Estimated by a model fitted to DFT

When Na(110) on Nb2C(01−12) (anti-CdI2 structure) is calculated with estimated r2SCAN+rVV10 (remark: this method has passed no lab check, and failed one on pairs that react), the W_sep is 1.13 J/m^2.
We ran estimated r2SCAN+rVV10 on the HfTe2(0001) [P-3m1]/YbHg(111) [Pm-3m] interface and found that its W_sep is 1.17 J/m^2.
When the TiSe2(0001) [P-3m1]/NbP(001) [I41md] interface is calculated with estimated r2SCAN+rVV10, the W_sep is 2.3 J/m^2.
We ran estimated r2SCAN+rVV10 on the CoAl(110) [Pm-3m]/Pb2ZrTiO6(100) [I4mm] [perovskite (110)] interface (remark: this method failed a lab check: work of separation) and found that its W_sep is 1.79 J/m^2.
We ran estimated r2SCAN+rVV10 on the TiRu(100) [Pm-3m]/BaCu2S2(001) [Pnma] interface (remark: this method failed a lab check: work of separation) and found that its W_sep is 3.23 J/m^2.
We ran estimated r2SCAN+rVV10 on the Fe3Si(111) [Fm-3m]/Co(111) [Fm-3m] interface and found that its W_sep is 4.61 J/m^2.
When the CuAl(10-1) [C2/m]/Au(110) [Fm-3m] interface is calculated with estimated r2SCAN+rVV10, the W_sep is 3.08 J/m^2.
When the ThSe2(001) [Pnma]/Cs2HgO2(101) [I4/mmm] interface is calculated with estimated r2SCAN+rVV10, the W_sep is 1.34 J/m^2.
We ran estimated r2SCAN+rVV10 on the TaB2(10-11) [P6/mmm]/Ni3N(0001) [P6322] interface and found that its W_sep is 4.24 J/m^2.
When the TaC(100) [Fm-3m]/MnO2(100) [P42/mnm] interface is calculated with estimated r2SCAN+rVV10 (remark: this method failed a lab check: work of separation), the W_sep is 2.11 J/m^2.
We ran estimated r2SCAN+rVV10 on the IrGe4(10-11) [P3121]/ScN(100) [Fm-3m] interface (remark: this method failed a lab check: work of separation) and found that its W_sep is 1.47 J/m^2.
We ran estimated r2SCAN+rVV10 on the HoTe(100) [Fm-3m]/TlInTe2(110) [I4/mcm] interface (remark: this method failed a lab check: work of separation) and found that its W_sep is 0.71 J/m^2.
We ran estimated r2SCAN+rVV10 on the V8N(100) [P42/mnm]/ZrMo2(110) [Fd-3m] interface and found that its W_sep is 4.97 J/m^2.
When the ZnCl2(010) [Pna21]/Cu2CdSiTe4(001) [I-42m] interface is calculated with estimated r2SCAN+rVV10, the W_sep is 0.55 J/m^2.
We ran estimated r2SCAN+rVV10 on the PbSe(111) [Fm-3m]/SiC(100) [F-43m] interface and found that its W_sep is 1.65 J/m^2.
When P63/mmc Ho(10-11) on Pbcn Mo2C(101) is calculated with estimated r2SCAN+rVV10, the W_sep is 3.97 J/m^2.
We ran estimated r2SCAN+rVV10 on the Sc4C3(100) [I-43d]/BeSe(100) [F-43m] interface and found that its W_sep is 2.41 J/m^2.
When P213 CoSi(110) on P63/mmc Ho(10-11) is calculated with estimated r2SCAN+rVV10, the W_sep is 3.41 J/m^2.
We ran estimated r2SCAN+rVV10 on Li2O(111) covered by Os(0001) (remark: this method failed a lab check: a work of adhesion's change between two substrates) and found that its W_sep is 0.84 J/m^2.
When Ni(111) on GaN(11−20) (wurtzite structure) is calculated with estimated r2SCAN+rVV10 (remark: this method failed its lab check), the W_sep is 2.43 J/m^2.
When tetragonal zirconia-structured HfO2(101) covered by Fe(110) is calculated with estimated r2SCAN+rVV10 (remark: this method failed a lab check: a work of adhesion's change between two substrates), the W_sep is 1.75 J/m^2.
We ran estimated r2SCAN+rVV10 on I4/mmm In(110) on P63/mmc RhTe(10-11) and found that its W_sep is 2 J/m^2.
We ran estimated r2SCAN+rVV10 on P4/nmm TaMoN(001) on Pmn21 AgCu2PS4(010) (remark: this method failed a lab check: work of separation) and found that its W_sep is 1.08 J/m^2.
When BaO-terminated BaZrO3(001) covered by Nb(110) is calculated with estimated r2SCAN+rVV10 (remark: this method failed a lab check: a work of adhesion's change between two substrates), the W_sep is 1.05 J/m^2.